Within ML-r2SCAN+U, Ba3SrYIrO9 (space group R3m, no. 160) is found to have an average electron effective mass of 6.9 mₑ.
Within ML-DFT (r2SCAN), LiLaTi2SeO8 (space group P3, no. 143) is found to have an average electron effective mass of 3.4 mₑ.
Te7H8Au2C14F4 (space group Pnnm, no. 58) was studied in ML-r2SCAN+rVV10, where its average electron effective mass equals 0.64 mₑ.
Within ML-DFT (r2SCAN), K3NiBe2F9 (space group P-3m1, no. 164) is found to have an average electron effective mass of 33 mₑ.
Within ML-DFT (r2SCAN), KLiMoF6 (space group P-31c, no. 163) is found to have an average electron effective mass of 32 mₑ.
BaCo2(PO4)2 (space group P-1, no. 2) was studied in ML-r2SCAN+U, where its average electron effective mass equals 26.7 mₑ.
Within ML-DFT (r2SCAN), Sr2Ga2SiO7 (space group P21, no. 4) is found to have an average electron effective mass of 0.43 mₑ.
Ca3PbS4 (space group Pm-3m) was studied in ML-r2SCAN+rVV10, where its average electron effective mass equals 0.238 mₑ.
USO6 (space group P-4m2, no. 115) was studied in ML-DFT (r2SCAN), where its average electron effective mass equals 30 mₑ.
ZrPbS4 (space group C2/m) was studied in ML-HSE06+SOC, where its average electron effective mass equals 0.42 mₑ.
Within ML-r2SCAN+rVV10, Be3Al2C3 (space group P63/mmc, no. 194) is found to have an average electron effective mass of 0.36 mₑ.
Within ML-r2SCAN+rVV10, PrTa3S6Br9 (space group P63/mmc, no. 194) is found to have an average electron effective mass of 9.7 mₑ.
Y2SnTaO8 (space group C2, no. 5) was studied in ML-DFT (r2SCAN), where its average electron effective mass equals 6.9 mₑ.
Within ML-DFT (r2SCAN), LiPrO2 (space group P21/c, no. 14) is found to have an average electron effective mass of 1.41 mₑ.
Within ML-r2SCAN+rVV10, CsK3Zn2Po4 (space group Ibam, no. 72) is found to have an average electron effective mass of 0.189 mₑ.
Within ML-DFT (r2SCAN), Zn3P2O8 (space group Cmce, no. 64) is found to have an average electron effective mass of 0.42 mₑ.